Machine-learning estimates, not calculations

## wurtzite AlN in P63mc, Al on N's site next to Hf on Al's site
ML-HSE06 hybrid DFT results
remark: shallow levels aren't counted
double donor level (2+/1+) above Ev: 2.58 eV

## monoclinic HfO2 in P21/c, Lu on Hf's site next to interstitial Cr
ML-predicted HSE06 hybrid DFT results
E_bind for Lu_{Hf}[1−] + Cr_{i}[0] → (Lu_{Hf}–Cr_{i})[1−] (positive means attraction): 0.18 eV